Machine-learning estimates, not calculations

| Crystal | Method | Remark | W_sep [J/m^2] |
|---|---|---|---|
| film of orthorhombic CuTe (001) on rhombohedral KLaTe2 (0001) | ML-r2SCAN+rVV10 | this method failed a lab check: work of separation | 0.25 |
| I4/mcm Ni2B(101) on Pnma CsPbBr3(010) | ML-r2SCAN+rVV10 | this method failed a lab check: work of separation | 1.17 |
| Mg (0001) coating on MgSiN2 (100) (β-NaFeO2 structure) | ML-r2SCAN+rVV10 | this method failed its lab check | 1.48 |
| Co (0001) coating on Sr-terminated SrVO3 (001) (cubic perovskite structure) | ML-r2SCAN+rVV10 | this method has passed no lab check, and failed one on pairs that react | 1.26 |
| film of hexagonal Nb3Se4 (10-10) on trigonal Pr2O2S (0001) | ML-r2SCAN+rVV10 | this method failed a lab check: work of separation | 0.97 |
| Al (001) coating on Ta2O5 (110) (B-type pentoxide structure) | ML-r2SCAN+rVV10 | this method failed a lab check: a work of adhesion's change between two substrates | 1.09 |
| Pd (001) coating on Ta2O5 (111) (B-type pentoxide structure) | ML-r2SCAN+rVV10 | this method failed a lab check: a work of adhesion's change between two substrates | 1.11 |
| film of tetragonal ThOS (001) on tetragonal SrMoO4 (001) | ML-r2SCAN+rVV10 | - | 1.04 |
| P63/mmc Hf2S(0001) on Cmcm Pd3Te2(021) | ML-r2SCAN+rVV10 | - | 3.62 |
| film of orthorhombic In4Te3 (010) on orthorhombic CaCl2 (110) | ML-r2SCAN+rVV10 | - | 0.2 |
| Al3Sc (111) coating on SiO2 (100) (rutile structure) | ML-r2SCAN+rVV10 | this method failed a lab check: a work of adhesion's change between two substrates | 0.43 |
| film of hexagonal Tm (10-11) on cubic HfIr3 (100) | ML-r2SCAN+rVV10 | - | 5.04 |
| R-3m TlErS2(0001) on P42/mnm ZnF2(110) | ML-r2SCAN+rVV10 | - | 0.25 |
| Sc (0001) coating on C (001) (diamond structure) | ML-r2SCAN+rVV10 | this method failed its lab check | 4.77 |
| film of cubic Mo3Ga (100) on cubic GaAs (100) | ML-r2SCAN+rVV10 | this method failed a lab check: work of separation | 2.83 |
| film of tetragonal RbAgO (101) on rhombohedral Al6Ge5 (10-11) | ML-r2SCAN+rVV10 | - | 0.81 |